Machine-learning estimates, not calculations

ML-predicted DFT (r2SCAN) predicts that Pt hopping between interstitial positions in zinc-blende gallium(III) phosphide in F-43m (doubly positive) has a migration barrier of 1.01 eV.

ML-hybrid DFT (HSE06) gives substitutional Al complexed with substitutional Zn in c-silicon an Eb for Al_Si′ + Zn_Si× ⇌ (Al_Si–Zn_Si)′ (isolated defects minus complex) of 0.89 eV.

estimated hybrid DFT (HSE06) gives Mg hopping between interstitial positions in 4H-silicon carbide in P63mc (doubly positive) a migration barrier of 2.52 eV.

ML-hybrid DFT (HSE06) gives a W-on-Sc substitution complexed with the Be interstitial in cubic scandia in Ia-3 (remark: shallow levels aren't counted) a charge-state transition level (3+/+) referenced to the VBM of 4.04 eV.